# Learned estimates of DFT results for possibly hypothetical materials (not simulated directly)

Crystal, Symmetry, Case, Functional, Remark, Formation energy with Fermi level at valence band top (charge 0) [eV]
ordered ZnTe0.8S0.2, No. 44, "chromium on the zinc site, Δμ at the growth limit of lowest defect ΔHf", ML-r²SCAN+rVV10 with HSE06 band edges, further charges may be stable, 0.80
arsenic triselenide (As2Se3), No. 14, "oxygen on the selenium site, Δμ at the growth limit of lowest defect ΔHf", ML-r²SCAN+rVV10 with HSE06 band edges, further charges may be stable, 0.47
calcium cyanamide (CaCN2), No. 166, "lanthanum on the calcium site, Δμ at the growth limit of lowest defect ΔHf", ML-r²SCAN with HSE06 band edges, further charges may be stable, 1.94
MgCaSe2, No. 129, "fluorine on the selenium site, Δμ at the growth limit of lowest defect ΔHf", ML-r²SCAN+rVV10 with HSE06 band edges, further charges may be stable, 1.68
RuSbTe, P21/c, "F on Te's site, in the growth that favours it most", ML-r²SCAN with HSE06 band edges, further charges may be stable, 2.60
HgCd2Te3, Cmc21, "In on Cd's site, in the growth that favours it most", ML-r²SCAN+rVV10 with HSE06 band edges, further charges may be stable, 0.51
Ag2HgSiS4, No. 7, "mercury antisite on the silicon site, Δμ at the growth limit of lowest defect ΔHf", ML-r²SCAN with HSE06 band edges, further charges may be stable, 1.88
RbLuTe2, No. 166, "rubidium self-interstitial, Δμ at the growth limit of lowest defect ΔHf", ML-r²SCAN+rVV10 with HSE06 band edges, further charges may be stable, 2.77
Ti2Ir2BiAs, No. 6, "selenium on the arsenic site, Δμ at the growth limit of lowest defect ΔHf", ML-r²SCAN with HSE06 band edges, further charges may be stable, 1.87
ordered Mg0.5Zn0.5Se, No. 115, "selenium antisite on the zinc site, Δμ at the growth limit of lowest defect ΔHf", ML-r²SCAN+rVV10 with HSE06 band edges, further charges may be stable, 1.70
double perovskite Ba2DySbO6, -, "rubidium on the barium site, Δμ at the growth limit of lowest defect ΔHf", ML-r²SCAN with HSE06 band edges, further charges may be stable, 1.42
LuPaO4, No. 141, "lithium in an interstitial position, Δμ at the growth limit of lowest defect ΔHf", ML-r²SCAN with HSE06 band edges, further charges may be stable, 1.76
Cu5Co13O24, No. 8, "nickel on the cobalt site, Δμ at the growth limit of lowest defect ΔHf", ML-r²SCAN with HSE06 band edges, further charges may be stable, 0.48
Mg3ZnTe4, P-43m, "Mg on Zn's site, in the growth that favours it most", ML-r²SCAN+rVV10 with HSE06 band edges, further charges may be stable, -0.08
indium monotelluride (InTe), No. 166, "carbon on the tellurium site, Δμ at the growth limit of lowest defect ΔHf", ML-r²SCAN+rVV10 with HSE06 band edges, further charges may be stable, 3.89
BaPb3Te4, R-3m, "Pr on Ba's site, in the growth that favours it most", ML-r²SCAN with HSE06 band edges, further charges may be stable, 0.49
Sr2Si, Pnma, "Li on Sr's site, in the growth that favours it most", ML-r²SCAN with HSE06 band edges, further charges may be stable, 1.05
ordered CdSiAs0.5P1.5, No. 5, "iridium on the arsenic site, Δμ at the growth limit of lowest defect ΔHf", ML-r²SCAN with HSE06 band edges, further charges may be stable, 2.71
ordered InAs0.25P0.75, No. 38, "silicon on the phosphorus site, Δμ at the growth limit of lowest defect ΔHf", ML-r²SCAN+rVV10 with HSE06 band edges, further charges may be stable, 1.48
MgTiS3, No. 62, "fluorine on the sulfur site, Δμ at the growth limit of lowest defect ΔHf", ML-r²SCAN+rVV10 with HSE06 band edges, further charges may be stable, 0.86
Cd2ZnSe2S, No. 36, "antimony on the selenium site, Δμ at the growth limit of lowest defect ΔHf", ML-r²SCAN+rVV10 with HSE06 band edges, further charges may be stable, 1.36
K2CdO2, No. 60, "lithium on the cadmium site, Δμ at the growth limit of lowest defect ΔHf", ML-r²SCAN with HSE06 band edges, further charges may be stable, 0.80
LiCS2, No. 122, "vanadium on the lithium site, Δμ at the growth limit of lowest defect ΔHf", ML-r²SCAN with HSE06 band edges, further charges may be stable, 3.04
AgCoMgGeSe4, No. 82, "antimony on the germanium site, Δμ at the growth limit of lowest defect ΔHf", ML-r²SCAN+rVV10 with HSE06 band edges, further charges may be stable, 1.00
Tl2HfSe3, No. 11, "oxygen on the selenium site, Δμ at the growth limit of lowest defect ΔHf", ML-r²SCAN+rVV10 with HSE06 band edges, further charges may be stable, 0.43
cuprite cuprous oxide, -, "magnesium on the copper site, Δμ at the growth limit of lowest defect ΔHf", ML-r²SCAN with HSE06 band edges, further charges may be stable, 3.14
lithium hexafluoroarsenate (LiAsF6), No. 148, "sulfur on the fluorine site, Δμ at the growth limit of lowest defect ΔHf", ML-r²SCAN with HSE06 band edges, further charges may be stable, 2.56
SrMgP3O2N5, No. 14, "nickel on the magnesium site, Δμ at the growth limit of lowest defect ΔHf", ML-r²SCAN with HSE06 band edges, further charges may be stable, 1.27
tetragonal strontium magnesium molybdate, -, "rhenium on the molybdenum site, Δμ at the growth limit of lowest defect ΔHf", ML-r²SCAN with HSE06 band edges, further charges may be stable, 0.23
barium trimolybdate (BaMo3O10), No. 14, "fluorine on the oxygen site, Δμ at the growth limit of lowest defect ΔHf", ML-r²SCAN with HSE06 band edges, further charges may be stable, 0.72
SrCa2Se3, No. 164, "hydrogen in an interstitial position, Δμ at the growth limit of lowest defect ΔHf", ML-r²SCAN+rVV10 with HSE06 band edges, further charges may be stable, 2.65
beryllium silicon nitride (BeSiN2), No. 33, "oxygen on the nitrogen site, Δμ at the growth limit of lowest defect ΔHf", ML-r²SCAN with HSE06 band edges, further charges may be stable, 3.29